Approximate values: calculated results with some random noise added.

Note that the approximate HSE06 metastable (+/0) thermodynamic transition level below the conduction band edge for a vacancy of Te next to a vacancy of Te in zinc-blende CdTe (F-43m) is about 1.0 eV.
Our approximate PBE0 estimate of the (+/0) thermodynamic transition level above the valence band edge for carbon at the oxygen position complexed with hafnium at the aluminum position in α-alumina is 3.5 eV.
Entry for germanium hopping between interstitial positions in cadmium telluride (CdTe) (q=+2): approximate HSE06 E$_{mig}$ for 3D diffusion = 0.9 eV.
The complex binding energy (energy cost of separating the pair) for neutral defects that approximate HSE06 assigns to carbon at the nitrogen position complexed with scandium at the aluminum position in aluminum nitride (AlN) is 0.11 eV.
Property: diffusivity activation energy E$_{A}$; system: Mg migration by the vacancy mechanism in Nb (Im-3m, bcc, on Nb's site, paired with a vacancy of Nb); approximate r2SCAN value: 3.28 eV.
The approximate HSE06 complex binding energy (energy cost of separating the pair) for neutral defects for phosphorus at the carbon position complexed with titanium at the silicon position in 4H-silicon carbide is 1.4 eV.
The predicted complex binding energy (energy cost of separating the pair) for neutral defects for a vacancy of Si next to interstitial H in β-Si3N4 (P63/m) (remark: the host may rearrange around v_Si–H_i(0); v_Si can rearrange into a lower defect), using approximate HSE06, is 5.19 eV.
The approximate r2SCAN data give the partitioning energy (bulk Si$_{0.5}$Ge$_{0.5}$ minus bulk Si) for the Si$_{0.5}$Ge$_{0.5}$/Si(001) heterojunction with H incorporated interstitially at the interface (1.69×10¹⁴ cm⁻²) (remark: the alloy is an ordered stand-in) as about 0.14 eV.
The entry for I4/mcm W5Si3(101) on P63/m Nb3Se4(10-10) records the approximate r2SCAN+rVV10 work of separation as 2.36 J/m².
For F on O's site next to K on Sn's site in α-SnO (P4/nmm), the lowest energy found relative to the nearest-neighbour configuration for defects 4.41 Å apart in charge state 0 expected from approximate r2SCAN is about 0.36 eV.
The short answer is that the approximate HSE06+SOC conduction-band offset (In$_{0.5}$Al$_{0.5}$Sb minus In$_{0.875}$Ga$_{0.125}$As$_{0.625}$Sb$_{0.375}$) for the In$_{0.875}$Ga$_{0.125}$As$_{0.625}$Sb$_{0.375}$–In$_{0.5}$Al$_{0.5}$Sb heterointerface on InP$_{0.375}$Sb$_{0.625}$(001) (remark: a layer has next to no gap) is 1.2 eV.
The approximate HSE06+SOC data give the conduction-band offset (In$_{0.375}$Al$_{0.25}$Ga$_{0.375}$As minus In$_{0.3125}$Ga$_{0.6875}$As$_{0.8125}$Sb$_{0.1875}$) for the In$_{0.3125}$Ga$_{0.6875}$As$_{0.8125}$Sb$_{0.1875}$–In$_{0.375}$Al$_{0.25}$Ga$_{0.375}$As heterointerface on InP(001) as about 0.37 eV.
Using approximate r2SCAN+rVV10 with HSE06 band edges, we find that the valence-band offset (PdS$_{2}$ minus AlOCl) for monolayer AlOCl stacked on monolayer PdS$_{2}$ (remark: this method failed a lab check: barrier for holes) is 2.44 eV.
For fluorine at the oxygen position complexed with a vacant oxygen site in ordered Hf$_{0.5}$Zr$_{0.5}$O$_{2}$ (Pc, No. 7, alloy with ordered site occupancy), the (0/3-) thermodynamic transition level below the conduction band edge expected from approximate HSE06 is 0.5 eV.
For reference, the approximate r2SCAN+rVV10 with HSE06 band edges valence-band offset (WS$_{2}$ minus MoSSe) for monolayer MoSSe stacked on monolayer WS$_{2}$ (remark: this method failed a lab check: barrier for holes) is about -0.3 eV.
